Machine-learning estimates.

Within ML-r2SCAN meta-GGA, the NaCdP(112) surface in P4/nmm, no. 129 (from the bulk band edges) is found to have an ionization potential of 3.85 eV. An O self-interstitial in Sr2TiO4 in Pnma, no. 62 was studied in ML-r2SCAN with HSE06 band edges (remark: further charges may be stable), where its transition level above valence band (+1/0) equals 0.76 eV. Within ML-r2SCAN+rVV10 with HSE06 band edges, monolayer GaTe on Zn(0001) (remark: this method failed a lab check) is found to have an electron barrier of 0.61 eV. SrInBi2SbO10 in P-1, no. 2 was studied in ML-r2SCAN+rVV10, where its hole mass equals 5.9 m_e. Within ML-DD-RSH-CAM, a missing Te atom in cubic ZnTe (remark: further charges may be stable) is found to have a transition level above valence band (+1/0) of 1.28 eV. Within ML-r2SCAN meta-GGA, the TiNbC2(10-11) surface in R-3m, no. 166 is found to have a work function of 2.95 eV. Within ML-HSE06 + SOC, the Al0.125In0.875As–GaP heterointerface (substrate: InAs(001)) (remark: this method failed a lab check) is found to have an electron barrier from the first layer into the second of 0.18 eV. Within ML-r2SCAN meta-GGA, InBi3Rh2F18 in R-3, no. 148 (remark: without LO-TO splitting) is found to have a highest zone-center phonon frequency of 585 cm⁻¹.